compound; space group; case; theory; remark; result
Cr3SeI4Cl3; P3m1, #156; -; ML-r2SCAN+rVV10 and HSE06; -; electronic permittivity 5.57
melt-quenched amorphous ZrO2-TiO2-Bi2O3 (26.5 mol% TiO2 and 10.5 mol% Bi2O3, balance ZrO2); -; -; ML-r2SCAN+rVV10; a learned potential made the glass; formation energy -3.21 eV/atom
Sr3RuIO9; R-3, #148; (21-31) slab; ML-r2SCAN; -; surface energy 0.78 J/m2
BiAg2P7F24; R3m; (11-20) surface; ML-r2SCAN+rVV10; -; ionization energy 6.82 eV
SnGaF4 (tin gallium fluoride); Pnma, #62; -; ML-r2SCAN; -; electronic permittivity 3.13
Hf4ZnN2; P63/mmc; (10-10) surface; ML-r2SCAN; -; work function 3.69 eV
film of Sr(001) on TiSi-terminated Ti5Si3(0001); -; -; ML-r2SCAN+rVV10; this method failed a lab check; work of separation 1.56 J/m²
Ca2La3Ni15Ge13 (calcium lanthanum nickel germanide); P4/mbm, #127; (221) slab; ML-r2SCAN; -; surface energy 1.16 J/m2
B2AsSb; P3m1, #156; -; ML-r2SCAN+rVV10; -; predicted band gap 0.54 eV
GaN(0001) contacted by Ag; -; -; ML-r2SCAN with HSE06 band edges; this method failed a lab check; electron barrier 0.81 eV
bcc Na(100)/tetragonal RuIn3(001) stack; -; -; ML-r2SCAN+rVV10 with HSE06 band edges; this method failed a lab check; electron barrier 0.33 eV
carbon; P63/mmc, #194; isolated Ti impurity; ML-r2SCAN+rVV10; -; heat of solution from its element 4.46 eV